Predictions of a model fitted to DFT for possibly hypothetical materials (not first-principles results):

Q: What does ML-DFT (r2SCAN) give for H7 Mg2 V1 [No. 92]?
A: The estimated bandgap volume deformation potential αV is 0.29 eV.

Task: estimate the ML-r2SCAN+rVV10 result for Cr1 H2 S2 [No. 2].
Answer: estimated bandgap volume deformation potential αV 1.37 eV

Task: estimate the ML-r2SCAN+U result for Bi11 Cu1 O16 [No. 10].
Answer: estimated bandgap volume deformation potential αV 0.58 eV

Task: estimate the ML-DFT (r2SCAN) result for I6 O18 Rb2 Rh1 [No. 148].
Answer: estimated bandgap volume deformation potential αV 0.28 eV

Task: estimate the ML-r2SCAN+rVV10 result for Au1 Ca3 Cu1 Sb5 Sr5 [No. 2].
Answer: estimated bandgap volume deformation potential αV 0.92 eV

Task: estimate the ML-r2SCAN+U result for Mg1 O3 Zr1 [No. 148].
Answer: estimated bandgap volume deformation potential αV -0.80 eV

Q: What does ML-r2SCAN+rVV10 give for Bi1 Rb6 Sb1 [No. 187]?
A: The estimated bandgap volume deformation potential αV is -1.37 eV.

Task: estimate the ML-r2SCAN+U result for PdCrF6 [C2/m].
Answer: estimated bandgap volume deformation potential αV 0.11 eV

Task: estimate the ML-r2SCAN+rVV10 result for MnSb2S4 [C2/m].
Answer: estimated bandgap volume deformation potential αV 2.30 eV

Q: What does ML-r2SCAN+U+rVV10 give for B2 Cl8 Mn1 [No. 12]?
A: The estimated bandgap volume deformation potential αV is 1.05 eV.

Q: What does ML-DFT (r2SCAN) give for RbAsO3 [P212121]?
A: The estimated bandgap volume deformation potential αV is -1.12 eV.